Task: estimate the ML-r²SCAN+rVV10 result for the Co(0001)/ZrSe₂ monolayer junction.
Answer: unrelaxed work of adhesion 1.23 J/m²

Q: What does ML-r²SCAN+rVV10 give for the Co(0001)/ZrNCl monolayer junction?
A: The unrelaxed work of adhesion is 0.34 J/m².

Q: What does ML-r²SCAN+rVV10 give for the V(110)/WSi₂N₄ monolayer junction?
A: The unrelaxed work of adhesion is 1.09 J/m².

Q: What does ML-r²SCAN+rVV10 give for monolayer α-In2Se3 (tetrahedral In down) on Cu(100)?
A: The unrelaxed work of adhesion is 0.85 J/m².

Q: What does ML-r²SCAN+rVV10 give for monolayer WS2 on VN(100)?
A: The unrelaxed work of adhesion is 0.57 J/m².

Task: estimate the ML-r²SCAN+rVV10 result for monolayer PtSe2 on TiTe2.
Answer: unrelaxed work of adhesion 0.28 J/m²

Task: estimate the ML-r²SCAN+rVV10 result for the Sb(0001)/WSSe monolayer (Se side down) junction.
Answer: unrelaxed work of adhesion 0.25 J/m²

Q: What does ML-r²SCAN+rVV10 give for the CuZn(110)/BiOI monolayer junction?
A: The unrelaxed work of adhesion is 0.34 J/m².